Machine-learning estimates, not calculations

* β-Ga2O3, single Li interstitial with one Mn atom in an interstitial position as its nearest neighbour: ML-estimated HSE06 binding energy, neutral complex from neutral partners 0.17 eV
* InGaZnO4 (P2/m), O on Zn's site next to Sn on Ga's site, an ordered alloy: ML-HSE06 fixed-charge binding energy (q = +3) -0.51 eV
* diamond cubic Si (Fd-3m), Au in place of one Si atom next to an extra, interstitial N atom: ML-estimated HSE06 binding energy with the Fermi level at the valence band's top 0.91 eV
* β-Si3N4, Ca on the Si site beside an Ag_Si substitution: estimated HSE06 binding energy (positive if they attract) (Ag_Si(-1) + Ca_Si(-2) → Ag_Si–Ca_Si(-3)) -0.17 eV
* wurtzite GaN (P63mc), first-neighbour pair formed by O at a site normally held by N and substitutional Cl on the N site: ML-predicted HSE06 reaction energy gain for Cl_N(0) + O_N(+1) → Cl_N–O_N(+1) 0.27 eV
* zinc-blende ZnSe (F-43m), complex of one O atom in place of a host Se atom and N substituting for Se at nearest-neighbour separation: ML-estimated HSE06 neutral complex dissociation energy 0.1 eV
* h-BN, Cu interstitial paired with a H atom at an interstitial site: ML-predicted HSE06 binding energy (attraction positive) for Cu_i(+1) + H_i(+1) → Cu_i–H_i(+2) -0.82 eV
* germanium, first-neighbour pair formed by one Lu atom in place of a host Ge atom and the V_Ge defect: surrogate HSE06 binding energy evaluated at the valence band's top 2.18 eV
* alpha-Al2O3, interstitial H directly beside the K_Al substitutional defect: estimated HSE06 charge-neutral pair binding energy 5.85 eV
* 4H-SiC, tin atom occupying a carbon site paired with an iron interstitial: estimated HSE06 binding energy for all-neutral constituents 0.28 eV
* bixbyite In2O3 (Ia-3), Si on In's site next to interstitial Cr: estimated HSE06 association energy for Si_In(+1) + Cr_i(+1) → Si_In–Cr_i(+2) 0.46 eV
* ZB GaAs, complex of Mg in place of one Ga atom and a F_i interstitial: ML-HSE06 binding energy (positive if they attract) (Fermi level at mid-gap) 0.01 eV
* zinc-blende AlAs (F-43m), Ge on Al's site next to interstitial Co: ML-estimated HSE06 binding energy (positive if they attract) (between neutral defects) 0.23 eV
* monoclinic HfO2, Re on Hf's site next to Zr on Hf's site: ML-HSE06 binding energy associated with Re_Hf(+1) + Zr_Hf(0) → Re_Hf–Zr_Hf(+1) 0 eV
* zinc-blende InP, Al on In's site next to K on In's site: ML-predicted HSE06 binding energy (positive if they attract) (between neutral defects) 0.37 eV
* antiferrodistortive SrTiO3, Ge on Sr's site next to interstitial Fe: ML-HSE06 binding energy for Ge_Sr(+2) + Fe_i(+1) → Ge_Sr–Fe_i(+3) 0.49 eV